A fitted model's guesses for known or invented materials (not first-principles results):

At the ML-r2SCAN level, HfNi(001) [Cmcm] shows a surface energy σ of 2.2 J m⁻².